Neural-network predictions for materials that may not exist (not calculations)

When Sr3GaN3(0001) with a Rh(111) overlayer is calculated with ML-r²SCAN+rVV10 with HSE06 band edges (remark: this method failed a lab check), the n-SBH is -0.27 eV.
We ran ML-r²SCAN+rVV10 with HSE06 band edges on SiC2N4(100) with an Ir(110) overlayer (remark: this method failed a lab check) and found that its n-SBH is 3.53 eV.
We ran ML-r²SCAN+rVV10 with HSE06 band edges on ZrS2(0001) with a Pt2Ge3(100) overlayer (remark: this method failed a lab check) and found that its n-SBH is 0.26 eV.
We ran ML-r²SCAN+rVV10 with HSE06 band edges on Pm-3m HoHg(110) on R-3m KYS2(10-14), fit 2 (remark: this method failed a lab check; 4f levels left out) and found that its n-SBH is 0.31 eV.
We ran ML-r²SCAN+rVV10 with HSE06 band edges on Ta2O5(100) with a PdCoO2(0001) overlayer (remark: this method failed a lab check) and found that its n-SBH is 1.17 eV.
When Ge4As2Te7(0001) with a TiAl3(112) overlayer is calculated with ML-r²SCAN+rVV10 with HSE06 band edges (remark: this method failed a lab check), the n-SBH is 0.03 eV.
We ran ML-r²SCAN+rVV10 with HSE06 band edges on AuI(001) with an In(101) overlayer (remark: this method failed a lab check) and found that its n-SBH is 1.00 eV.
When SiO2(001) (I-42d) with a ScS(100) overlayer is calculated with ML-r²SCAN+rVV10 with HSE06 band edges (remark: this method failed a lab check), the n-SBH is 2.66 eV.
We ran ML-r²SCAN+rVV10 with HSE06 band edges on CaIn2P2(0001) with a TaB2(0001) overlayer (remark: this method failed a lab check) and found that its n-SBH is 1.17 eV.
When YAlO3(110) with a Pt3Te4(0001) overlayer is calculated with ML-r²SCAN+rVV10 with HSE06 band edges (remark: this method failed a lab check), the n-SBH is 4.33 eV.
We ran ML-r²SCAN+rVV10 with HSE06 band edges on MgAl2O4(100) with a V(111) overlayer (remark: this method failed a lab check) and found that its n-SBH is 2.60 eV.
When Fm-3m Pt(100) on Cmcm DyCl3(001) is calculated with ML-r²SCAN+rVV10 with HSE06 band edges (remark: this method failed a lab check; 4f levels left out), the n-SBH is 1.29 eV.